Machine-learning estimates, not calculations

- cubic Co2MnGa(110) deposited on cubic C(110): ML-r2SCAN+rVV10 (remark: this method failed a lab check: work of separation) work of separation W_sep 4.4 J/m2